## LaIrCuIn$_{2}$ in #64
ML-r²SCAN results
reflectance (633 nm): 55.1 %

## CaNi$_{2}$P$_{2}$ in #129
ML-r²SCAN results
reflectance (633 nm): 55.4 %